B12AgP3O28(10-1) surface (P2) | ML-r²SCAN | γ_surf: 0.45 J m⁻²
Al3CoO6 (Cm) | ML-r²SCAN | valence-band hole effective mass: 9.8 mₑ
PtZn2O4 (Fd-3m) | ML-HSE | enthalpy of formation: -1.02 eV atom⁻¹
HfSc3Al4Zn3Ru9 (R-3m) | ML-r²SCAN | room-temperature resistivity: 35.2 μΩ·cm
crystalline Hf3WN4 on a-ZrO2, with 4.5 O/nm² at the interface | ML-r²SCAN (remark: a learned potential made the glass) | ideal work of separation with unrelaxed surfaces: 5.53 J m⁻²
a-InTaO4/monolayer MoS2 gate stack | ML-r²SCAN with hybrid band edges (remark: a learned potential made the glass; this method failed a lab check) | conduction band offset of InTaO4 with respect to MoS2: 0.65 eV
Os(0001)/Si-terminated W5Si3(110) (W5Si3 type) | ML-r²SCAN+rVV10 (remark: this method failed a lab check) | interfacial work of separation: 4.40 J m⁻²
amorphous tin magnesium indium oxide (Mg/(Sn+Mg+In) = 0.24, In/(Sn+Mg+In) = 0.21) | ML-r²SCAN (remark: a learned potential made the glass) | zero-frequency dielectric constant: 14.3
interface of β-In2Te3 with β-AlIn0.25Ga0.75O3 grown on β-Ga2O3(−201) | an ML model of a dielectric-dependent hybrid + spin-orbit coupling (remark: this method failed a lab check) | valence band offset of β-In2Te3 with respect to β-AlIn0.25Ga0.75O3: 0.91 eV
Al (P6_3/mmc), Cu at infinite dilution | ML-r²SCAN | solution energy relative to the elemental solute: -0.01 eV
YMg(100) (Pm-3m)/Sr2TiO4(001) (I4/mmm) Schottky contact | ML-r²SCAN+rVV10 with HSE06 band edges (remark: this method failed a lab check) | electron Schottky barrier: -0.05 eV
amorphous Se-Sb-Ta-S (28 at.% Sb, 17 at.% Ta and 6 at.% S, balance Se) | ML-r²SCAN with HSE06's shift (remark: a learned potential made the glass; this method failed a lab check) | estimated optical band gap (Tauc): 1.35 eV
YSe3 (C2) | ML-r²SCAN+rVV10 | electron effective mass: 0.39 mₑ
AgAcSe2(10-2) surface (P2_1/c) | ML-r²SCAN | γ_surf: 0.52 J m⁻²
interface of KTaO3 with SrZr0.5Sn0.5O3 grown on BaSn0.5Ti0.5O3(001) | an ML model of a dielectric-dependent hybrid + spin-orbit coupling (remark: this method failed a lab check) | conduction band offset of SrZr0.5Sn0.5O3 with respect to KTaO3: 2.55 eV
a-Nb2Zr2O9/GaN gate stack | ML-r²SCAN with hybrid band edges (remark: a learned potential made the glass; this method failed a lab check) | conduction band offset of Nb2Zr2O9 with respect to GaN: 0.92 eV
NiTi2Zr3O10 (Cmcm) | ML-r²SCAN+U (remark: without LO-TO splitting) | highest phonon wavenumber at q = 0 (without LO–TO splitting): 769 cm-1
Si(100) with a CrB overlayer, with segregated Pt | ML-r²SCAN with HSE06 band edges (remark: this method failed a lab check) | electron Schottky barrier: 0.69 eV
LaPd3(110) (Pm-3m)/MnTe(10-12) (P6_3/mmc) Schottky contact | ML-r²SCAN+rVV10 with HSE06 band edges (remark: this method failed a lab check) | electron Schottky barrier: 0.81 eV
Zn2Ta3C (P4_132), Ta–Zn antisite pair, charge: 0 | ML-r²SCAN | defect formation energy E_form of a closely spaced antisite pair: 2.88 eV
KSrBiUO7 (Ama2) | ML-HSE | estimated energy band gap: 2.89 eV
Bi2Sr4O (P4) | ML-r²SCAN+rVV10 | valence-band hole effective mass: 0.40 mₑ
amorphous SiAlSrON (27.7 at.% Si, 6.8 at.% Al, 5.6 at.% Sr, 37.1 at.% O and 22.7 at.% N) | ML-r²SCAN (remark: a learned potential made the glass) | per-atom formation energy: -2.25 eV atom⁻¹
a-SiO2/a-HfO2 heterostructure with a ternary oxide interlayer of 50 cation% Li and 50 cation% La | ML-r²SCAN (remark: a learned potential made the glass; this method failed a lab check; the HfO2 is largely crystalline) | gate threshold voltage shift: -0.775 V